Machine-learning estimates, not calculations

Task: estimate the surrogate r2SCAN+rVV10 result for a film of cubic barium oxide (100) on tetragonal strontium orthotitanate (110).
Answer: ideal work of separation 0.56 J m-2

Task: estimate the surrogate r2SCAN+rVV10 result for a film of cubic FeNi3 (111) on cubic cobalt disilicide (111).
Answer: ideal work of separation 4 J m-2

Task: estimate the surrogate r2SCAN+rVV10 result for a film of hexagonal manganese arsenide (10-10) on tetragonal yttrium disilicide (001).
Answer: ideal work of separation 1.56 J m-2

Task: estimate the surrogate r2SCAN+rVV10 result for Fm-3m MgO(100) on C2/m HgCdO2(11-1).
Answer: ideal work of separation 0.88 J m-2

Task: estimate the surrogate r2SCAN+rVV10 result for a film of trigonal Ti6O (0001) on hexagonal Nb5N6 (0001).
Answer: ideal work of separation 4.67 J m-2

Task: estimate the surrogate r2SCAN+rVV10 result for a film of cubic boron phosphide (100) on rhombohedral RbPrSe2 (0001).
Answer: ideal work of separation 0.49 J m-2

Q: What does surrogate r2SCAN+rVV10 give for P63/mmc Er(0001) on Fddd TiSi2(001)?
A: The ideal work of separation is 3.1 J m-2.

Task: estimate the surrogate r2SCAN+rVV10 result for Fm-3m Co2FeAl(100) on Pm-3m KMgH3(100) (remark: this method failed a lab check: work of separation).
Answer: ideal work of separation 0.64 J m-2

Q: What does surrogate r2SCAN+rVV10 give for a film of A15 Nb3Au (110) on tetragonal lead titanate (100) (remark: this method failed a lab check: work of separation)?
A: The ideal work of separation is 2.72 J m-2.

Task: estimate the surrogate r2SCAN+rVV10 result for P63/mmc NiAs(10-10) on I4/mmm In(110).
Answer: ideal work of separation 1.43 J m-2

Q: What does surrogate r2SCAN+rVV10 give for a film of CsCl-type YbPd (111) on hexagonal sodium antimonide (0001) (remark: this method failed a lab check: work of separation)?
A: The ideal work of separation is 1.4 J m-2.

Q: What does surrogate r2SCAN+rVV10 give for a film of monoclinic Ni5Ge3 (110) on monoclinic Ag2ZnSiO4 (010) (remark: this method failed a lab check: work of separation)?
A: The ideal work of separation is 1.75 J m-2.